Estimated by a model fitted to DFT

ML-predicted HSE06 run on α-quartz SiO2 in P3221, pair made of a substitutional P impurity at the O site and C in an interstitial position (P(O)–C(i)) finished: E_bind for E_F at midgap (energy released on pairing) = 3.49 eV